| Compound | Space group | Case | Functional | Remark | Result |
|---|---|---|---|---|---|
| K5Cl4F | I4/mmm | - | ML-HSE06 | - | estimated Eg 6.56 eV |
| Mn8GeTe2Se4 | Cm | - | ML-r2SCAN | - | ε∞ (r2SCAN) 8.4 |
| Ca3TiB6Te2O18 | Pm | - | ML-r2SCAN | - | hole effective mass mh* 5.1 m0 |
| ordered Cs0.5K0.5NdSe2 | C2 | - | ML-r2SCAN | - | ε∞ (r2SCAN) 5.13 |
| HgBe7Te8 | Pm | neutral Te vacancy, Te-rich | ML-r2SCAN | - | formation energy 1.86 eV |
| Cs4YLu3ZnCo3O12 | Cmcm | - | ML-r2SCAN+rVV10 | - | average electron effective mass 1.73 m0 |
| LiMnI3 | C2/m | - | ML-r2SCAN+U+rVV10 | - | hole effective mass mh* 2.00 m0 |
| CeRhSi3 | I4mm | - | ML-r2SCAN+rVV10 | - | enthalpy of formation -0.88 eV/atom |
| interface between crystalline Ta3HfN4 and a-SiO2 | - | - | ML-r2SCAN | a learned potential made the glass | unrelaxed interfacial separation energy per unit area 0.54 J/m2 |
| zinc gallate | R-3 | (11-20) surface | ML-r2SCAN | - | γ_surf 1.22 J/m2 |
| CuSc2O4 | C2/c | - | ML-r2SCAN+U | - | average electron effective mass 6.6 m0 |
| tin diselenide | P21/c | Nb_Sn defect | ML-DD-RSH-CAM | further charges may be stable | (0/1+) thermodynamic transition level above the valence band edge 1.27 eV |
| U3Co9Ni4 | I4/mmm | (001) surface | ML-r2SCAN | - | E_vac − EF 4.24 eV |
| Cs2TiF5 | Pnma | (301) surface | ML-r2SCAN+U | - | γ_surf 0.29 J/m2 |
| BaNiInO4 | P-1 | - | ML-r2SCAN+U | - | K0 95 GPa |
| Fm-3m Ar (110) on top of R-3m Ba3As2O8 (0001) | - | - | ML-r2SCAN+rVV10 with HSE06 band edges | - | ΔEv (Ar relative to Ba3As2O8) -5.32 eV |
| Fm-3m Rb2PtCl6(111) on R-3m Sr3V2O8(0001) | - | - | ML-r2SCAN+rVV10 with HSE06 band edges | - | ΔEv (Rb2PtCl6 relative to Sr3V2O8) -1.36 eV |
| C24H14O4 | P-1 | (010) surface, from the bulk band edges | ML-HSE06 | - | IP 5.73 eV |
| amorphous Bi29.6La10.4O60 | - | - | ML-r2SCAN | a learned potential made the glass | static relative permittivity 22.9 |
| Tl(0001) on CuAlO2(01−12) (delafossite structure) | - | - | ML-r2SCAN+rVV10 | this method failed a lab check | work of separation 0.61 J/m2 |
| Na3Cd3In3Te4Ir3Br19 | P-31c | - | ML-r2SCAN+rVV10 | - | estimated Eg 1.52 eV |
| amorphous Ta13.4W8Ge7.1O71.6 | - | - | ML-r2SCAN with HSE06's shift | a learned potential made the glass; this method failed a lab check | estimated Tauc bandgap Eg 4.31 eV |
| (Al,Ba)Ox-inserted amorphous SiO2/HfO2 (inserted cations: 50% Al, 50% Ba) | - | - | ML-r2SCAN | a learned potential made the glass; this method failed a lab check; the HfO2 is largely crystalline | threshold voltage shift ΔVth -0.737 V |
| crystalline TiZrN2 on amorphous Al2O3 | - | - | ML-r2SCAN | a learned potential made the glass; this method failed a lab check | Φm,eff 3.21 eV |